* Fm-3m Al(100) on I-4 InPS4(100): ML-r²SCAN+rVV10 (remark: this method failed a lab check) work per unit area to separate the interface into two free surfaces 0.8 J m⁻²
* monoclinic Ga2O3(100) with an ErSb(100) overlayer, fit 2: ML-r²SCAN+rVV10 (remark: this method failed a lab check) work per unit area to separate the interface into two free surfaces 0.7 J m⁻²
* CaMoO4(101) with a BaTe(100) overlayer, fit 2: ML-r²SCAN+rVV10 (remark: this method failed a lab check) work per unit area to separate the interface into two free surfaces 0.5 J m⁻²
* MgO(100) with a SnTe(110) overlayer: ML-r²SCAN+rVV10 (remark: this method failed a lab check) work per unit area to separate the interface into two free surfaces 0.4 J m⁻²
* ZrTe(10-11) with a Si(110) overlayer: ML-r²SCAN+rVV10 (remark: this method failed a lab check) work per unit area to separate the interface into two free surfaces 2.4 J m⁻²
* P63/mmc Zr(10-11) on C2/m Ga2O3(100): ML-r²SCAN+rVV10 (remark: this method failed a lab check) work per unit area to separate the interface into two free surfaces 2.6 J m⁻²
* CoSi(100) with a NbP(101) overlayer: ML-r²SCAN+rVV10 (remark: this method failed a lab check) work per unit area to separate the interface into two free surfaces 3.1 J m⁻²
* Ag2F(01-11) with a Sm(0001) overlayer: ML-r²SCAN+rVV10 (remark: this method failed a lab check) work per unit area to separate the interface into two free surfaces 3.3 J m⁻²
* cubic C(110) with a MnPS3(001) overlayer, fit 4: ML-r²SCAN+rVV10 (remark: this method failed a lab check) work per unit area to separate the interface into two free surfaces 0.3 J m⁻²
* TaON(100) with a LaCd(100) overlayer: ML-r²SCAN+rVV10 (remark: this method failed a lab check) work per unit area to separate the interface into two free surfaces 2.5 J m⁻²
* P4/mmm MnIr(110) on Pnma SnS(100): ML-r²SCAN+rVV10 (remark: this method failed a lab check) work per unit area to separate the interface into two free surfaces 1.9 J m⁻²
* Fm-3m Xe(100) on Fd-3m Ge(110): ML-r²SCAN+rVV10 (remark: this method failed a lab check) work per unit area to separate the interface into two free surfaces 0.1 J m⁻²
* Fddd TiGe2(010) on P-4m2 CdBeTe2(001) [zincblende (100)]: ML-r²SCAN+rVV10 (remark: this method failed a lab check) work per unit area to separate the interface into two free surfaces 0.7 J m⁻²
* PSe2(100) [C2/m] with a TmTl(110) overlayer: ML-r²SCAN+rVV10 (remark: this method failed a lab check) work per unit area to separate the interface into two free surfaces 2.3 J m⁻²
* Fddd BaAu2P4(001) on I-42d CuGaSe2(101): ML-r²SCAN+rVV10 (remark: this method failed a lab check) work per unit area to separate the interface into two free surfaces 0.8 J m⁻²
* B6P(10-11) with a CsAgO(110) overlayer: ML-r²SCAN+rVV10 (remark: this method failed a lab check) work per unit area to separate the interface into two free surfaces 0.7 J m⁻²
* ScN(100) with a Ba2SnO4(001) overlayer: ML-r²SCAN+rVV10 (remark: this method failed a lab check) work per unit area to separate the interface into two free surfaces 0.7 J m⁻²
* Ca3WO6(010) with a Pt(100) overlayer, fit 2: ML-r²SCAN+rVV10 (remark: this method failed a lab check) work per unit area to separate the interface into two free surfaces 1.6 J m⁻²
* AgInTe2(001) with a PtSb(10-10) overlayer: ML-r²SCAN+rVV10 (remark: this method failed a lab check) work per unit area to separate the interface into two free surfaces 0.8 J m⁻²
* ScPt(110) with a TaS3(10-2) overlayer: ML-r²SCAN+rVV10 (remark: this method failed a lab check) work per unit area to separate the interface into two free surfaces 1.4 J m⁻²
* MoP2(010) with a hexagonal GaN(10-10) overlayer: ML-r²SCAN+rVV10 (remark: this method failed a lab check) work per unit area to separate the interface into two free surfaces 1.6 J m⁻²
* Ca2Ge(100) with a ScAuSn(100) overlayer: ML-r²SCAN+rVV10 (remark: this method failed a lab check) work per unit area to separate the interface into two free surfaces 1.5 J m⁻²
* BaZrO3(100) with a RbCaF3(100) overlayer, fit 4: ML-r²SCAN+rVV10 (remark: this method failed a lab check) work per unit area to separate the interface into two free surfaces 1.7 J m⁻²
* Ag2F(01-11) with a LiO(10-10) overlayer: ML-r²SCAN+rVV10 (remark: this method failed a lab check) work per unit area to separate the interface into two free surfaces 0.7 J m⁻²
* BaS3(001) with a Bi(01-12) overlayer: ML-r²SCAN+rVV10 (remark: this method failed a lab check) work per unit area to separate the interface into two free surfaces 0.3 J m⁻²
* Pm-3m SrTiO3(110) on P-3c1 Mg4Nb2O9(0001), fit 2: ML-r²SCAN+rVV10 (remark: this method failed a lab check) work per unit area to separate the interface into two free surfaces 1.0 J m⁻²
* Ir2Si(001) with a hexagonal YSi2(10-11) overlayer: ML-r²SCAN+rVV10 (remark: this method failed a lab check) work per unit area to separate the interface into two free surfaces 3.5 J m⁻²
* cubic ZnS(100) with a PaAs(100) overlayer: ML-r²SCAN+rVV10 (remark: this method failed a lab check) work per unit area to separate the interface into two free surfaces 1.3 J m⁻²
* NbO(100) with a CsBr(100) overlayer: ML-r²SCAN+rVV10 (remark: this method failed a lab check) work per unit area to separate the interface into two free surfaces 0.7 J m⁻²
* P63/mmc Tc(0001) on Fd-3m LaMg2(111): ML-r²SCAN+rVV10 (remark: this method failed a lab check) work per unit area to separate the interface into two free surfaces 2.9 J m⁻²
* NaMgAs(001) with a WSi2(001) overlayer: ML-r²SCAN+rVV10 (remark: this method failed a lab check) work per unit area to separate the interface into two free surfaces 0.7 J m⁻²
* Lu2WO6(101) with a ZrSi2(010) overlayer, fit 2: ML-r²SCAN+rVV10 (remark: this method failed a lab check) work per unit area to separate the interface into two free surfaces 2.1 J m⁻²